Formula, Space group, System, Method, WF [eV]
BaNb2SnBi, "P1, No. 1", (001) slab, ML-r²SCAN+rVV10, 2.09